Estimates, from a fitted model

# ML-estimated highest optical phonon frequency [cm-1]; ML-estimated bulk modulus [GPa]; ML-estimated coefficient of linear thermal expansion [10⁻⁶/K]; ML-estimated point of fusion [K]
SnSiS3: 596, 20.5, 14.6, 942
ZrSrF6: 608, 40.7, 7.5, 1144
In1.94Ga0.06O3: 659, 180, 8.7, 2032
Cs2CaSeCl8: 327, 13.7, 37.2, 787
Ag0.06SbTeAu0.94: 162, 39.8, 16.3, 834
FeIn25O39 (I23): 657, 177, 8.9, 1944
CrAgRbO4: 902, 29.3, 25.2, 875
Sr1.95La0.05Fe0.97S0.89O6 (C2/m): 1028, 115, 10.1, 1520
NaTmSe2O8: 929, 72, 15.8, 1079
PrGe2N: 492, 101, 11.3, 1390
YLi2NaF6: 535, 58, 25.4, 1021
Cr2Ba2H2OF10: 1489, 48.3, 19.9, 1042
Y0.75Ca0.25SiSb: 344, 69, 12.1, 1562
LuS2: 395, 93, 12.2, 1794
Ag2Ga4ZnSe8: 268, 51, 8.2, 1212
LiBr0.56Cl0.44: 218, 29.9, 45.9, 800
Cs7PS6: 504, 14.7, 31.4, 926
CoPSe4: 466, 28.4, 14.6, 890
Sn0.98Nd0.02O2: 783, 208, 3.9, 2150
Sn2ZnSr2Se7: 274, 34.8, 13.9, 1175
YFe4Bi12: 179, 65, 17.1, 817
Sr2Fe0.66Ni0.34TeO6: 758, 147, 10.3, 1755
Gd2Te7I2O17: 758, 41.5, 15.2, 1104
Sr2NdCo0.85Ni0.15O5.89: 673, 122, 11.1, 1727